GeGa2S4 [R-3m] was studied in ML-r²SCAN, where its shear modulus equals 17.3 GPa.
Sc2RhCd2 [I4/mmm, No. 139] was studied in ML-r²SCAN, where its shear modulus equals 38.7 GPa.
Within ML-r2SCAN+rVV10, Y5Cu5Ag3Au2 [P-62m, No. 189] is found to have a shear modulus of 26.6 GPa.
Within ML-r²SCAN, AgTiVO5 [Cc] is found to have a shear modulus of 34.0 GPa.
YAg3Se3 [R-3, No. 148] was studied in ML-r²SCAN, where its shear modulus equals 19.2 GPa.
Ca3Ti2Cu2Rh2 [Cm, No. 8] was studied in ML-r²SCAN, where its shear modulus equals 26.6 GPa.
Nb3Au [Cmcm] was studied in ML-r²SCAN, where its shear modulus equals 56 GPa.
Within ML-r²SCAN, Sc6Al3Ga3Ni3Pt19 [Cmm2, No. 35] is found to have a shear modulus of 80 GPa.
Be4Al5V3O16 [Pm, No. 6] was studied in ML-r2SCAN+U, where its shear modulus equals 135 GPa.
GeSBr2 [Pnna, No. 52] was studied in ML-r2SCAN+rVV10, where its shear modulus equals 5.7 GPa.
Ru3Co [P63/mmc, No. 194] was studied in ML-r²SCAN, where its shear modulus equals 163 GPa.
CuMgHgSbS [P3m1, No. 156] was studied in ML-r2SCAN+rVV10, where its shear modulus equals 16.0 GPa.
Tl2HfF6 [C2/m, No. 12] was studied in ML-r²SCAN, where its shear modulus equals 9.9 GPa.
Within ML-PBEsol, Ho3ZrN4 [Cmmm, No. 65] is found to have a shear modulus of 154 GPa.
Within ML-r2SCAN+rVV10, NaNdBr4 [P2/c, No. 13] is found to have a shear modulus of 9.0 GPa.
Within ML-r²SCAN, HfZr2O6 [C2/m, No. 12] is found to have a shear modulus of 74 GPa.